| Formula | Symmetry | Case | Functional | Remark | Result |
|---|---|---|---|---|---|
| MgHg2Se3 | Imm2 | Al on Mg's site, in the growth that favours it most | ML-r²SCAN+rVV10 with HSE06 band edges | further charges may be stable | formation energy with the Fermi level at midgap -0.51 eV |
| tetragonal Ir5Sn7 | I4mm, No. 107 | - | ML-DFT (r2SCAN) | - | intrinsic resistivity at 300 K 72 μΩ-cm |
| a-ZrO2/largely disordered AlMg interface | - | - | ML-DFT (r2SCAN) | a learned potential made the glass; this method failed a lab check | effective workfunction Φ_eff 3.51 eV |
| monoclinic GePdS3 | C2/m, No. 12 | phosphorus replacing sulfur | an ML model of the study of a defect (r²SCAN+rVV10, against HSE06's band edges) | further charges may be stable | ΔHf of the defect at EF = E_VBM + Eg/2 in its most favorable growth limit 1.60 eV |
| crystalline Ta3HfC4 on amorphous ZrO2 | - | - | ML-DFT (r2SCAN) | a learned potential made the glass; this method failed a lab check | effective workfunction Φ_eff 3.85 eV |
| triclinic CoFr2Mg2O12Sb3 | P-1, No. 2 | - | ML-DFT (r2SCAN) | - | G 33.5 GPa |
| orthorhombic Au2Be8IrPt17 | Ibam, No. 72 | - | ML-DFT (r2SCAN) | - | enthalpy of formation -0.48 eV atom⁻¹ |
| (210) cubic MnPdRhZn surface | F-43m, No. 216 | - | ML-DFT (r2SCAN) | - | work function φ 4.31 eV |
| (001) tetragonal BaFeKO6S surface | P42/mmc, No. 131 | - | ML-DFT (r2SCAN) | - | valence band maximum below the vacuum level 3.56 eV |
| monoclinic RbS3TlZr | P21/m, No. 11 | thallium vacancy | ML-DD-RSH-CAM | further charges may be stable | ε(+/0) − Ev 0.20 eV |
| monoclinic GaGeO6ScSr | P21/c, No. 14 | zinc replacing scandium, in the growth regime where the defect forms most readily | ML-r²SCAN with HSE06 band edges | further charges may be stable | formation energy with the Fermi level at midgap 0.61 eV |
| Pb2ZrTiO6(110) [perovskite (100)]/CaCl2(110) stack | - | - | ML-r²SCAN+rVV10 | this method failed a lab check | work of separation 0.74 J m⁻² |
| Be3Zn9SbAs3P4 | P63mc | - | ML-DFT (r2SCAN) | - | ε∞ (r2SCAN) 12.6 |
| orthorhombic CCoMn3 | Cmcm, No. 63 | carbon diffusion via vacancies, path: the easiest | ML-r²SCAN on a learned potential's paths | - | migration energy 1.84 eV |
| orthorhombic BNi2Rh | Pnma, No. 62 | - | ML-DFT (r2SCAN) | - | bulk elastic modulus 245 GPa |
| monoclinic AlGaK2Mo4O16 | C2/m, No. 12 | - | ML-DFT (r2SCAN) | - | ε(0) 8.1 |